Learned estimates of DFT results for possibly hypothetical materials (not simulated directly):

| crystal | space group | method | remark | result |
|---|---|---|---|---|
| NaRuOBr4 | C2/m | ML-r2SCAN+rVV10 | - | bulk modulus B0 27.2 GPa |
| Cs2URu3O12 | R-3m | ML-PBEsol | - | modulus of elasticity in shear 70 GPa |
| GaAs/ZnS0.625Se0.25Te0.125 heterostructure (substrate: Al0.3125Ga0.6875P(001)) | - | ML-HSE06 + SOC | this method failed a lab check | valence band offset of GaAs with respect to ZnS0.625Se0.25Te0.125 1.00 eV |
| (1 1 4) Nb3Y2Zn3 surface | P4/mmm, tetragonal | ML-r2SCAN | - | work function φ 3.67 eV |
| amorphous Ge9Ga10Te81 | - | ML-r2SCAN+D3 | a learned potential made the glass | formation energy 0.00 eV atom⁻¹ |
| Cl2O7Pr2Ta2 | C2/m, monoclinic | ML-HSE06 | 4f levels left out | predicted E_gap 4.57 eV |
| rhombohedral Cs2O(0001) covered by cubic In2O3(110) | - | ML-r2SCAN+rVV10 with HSE06 band edges | - | valence band offset of In2O3 with respect to Cs2O -2.37 eV |
| (0001) CdNZr2 surface | P6_3/mmc, hexagonal | ML-r2SCAN | - | surface energy σ 1.59 J/m^2 |